Values estimated by a neural network for possibly hypothetical materials.

| Formula | Method | Remark | Result |
|---|---|---|---|
| P63/mmc Hf(0001) on Ibam SiS2(100) | ML-r2SCAN+rVV10 with HSE06 band edges | this method failed a lab check | n-type barrier height 2.02 eV |
| Pnma PdGe(101) on F-43m BAs(111)B, fit 2 | ML-r2SCAN+rVV10 with HSE06 band edges | this method failed a lab check | n-type barrier height 1.50 eV |
| Ir<sub>3</sub>Zr on top of hafnium silicate | ML-r2SCAN meta-GGA | a learned potential made the glass; this method failed a lab check | gate electrode EWF 4.49 eV |
| a-Te<sub>64</sub>S<sub>22</sub>In<sub>11</sub>Si<sub>3</sub> | ML-r2SCAN with HSE06's shift | a learned potential made the glass; this method failed a lab check | predicted Tauc band gap 0.66 eV |